Machine-learning estimates, not calculations

| formula | space group | case | functional | result |
|---|---|---|---|---|
| SiC | P63mc | Cl migration by the vacancy mechanism, 4H, on Si's site, paired with a vacancy of Si, charge -1 | ML-estimated HSE06 | migration barrier 5.15 eV |
| rutile GeO2 | - | Sb atom at an interstitial site carrying total charge +3 | estimated r2SCAN | diffusion barrier 1.67 eV |
| CdTe | F-43m | Mo(i) with charge +1, zinc-blende | ML-predicted r2SCAN | hopping barrier for long-range diffusion 0.75 eV |
| α-Al2O3 | - | vacancy-mediated Ni_Al (V_Al partner) carrying total charge -4 | ML-predicted HSE06 | migration barrier 2.3 eV |
| LaAlO3 | R-3c | Pd migration by the interstitial mechanism, rhombohedral, charge +2 | ML-predicted r2SCAN | long-range migration barrier 2.28 eV |
| HfO2 | Pca21 | mobile interstitial Sc carrying total charge +3, polar orthorhombic | surrogate HSE06 | migration barrier 2.56 eV |
| zinc-blende InP | - | +1 state of W(i) | ML-estimated r2SCAN | rate-limiting migration barrier 0.98 eV |
| AlAs | F-43m | vacancy-assisted P on Al sites (with V_Al) carrying total charge -1, zinc-blende | ML-r2SCAN | energy barrier for diffusion (excluding formation) 2.63 eV |
| SnO2 | - | interstitial C atom in charge state 0, rutile | estimated r2SCAN | migration enthalpy 1.68 eV |
| LiTaO3 | - | Zr(i), q = +4, rhombohedral | estimated r2SCAN | migration barrier 3.6 eV |
| ZnSe | F-43m | C migration by the vacancy mechanism, zinc-blende, on Se's site, paired with a vacancy of Se, charge -2 | ML-predicted r2SCAN | migration barrier 2.39 eV |